Machine-learning estimates, not calculations

Q: What does ML-estimated HSE06 give for C on Ge's site next to Cd on Ge's site in α-quartz GeO2?
A: The complex binding energy with E_F at mid-gap is 0.84 eV.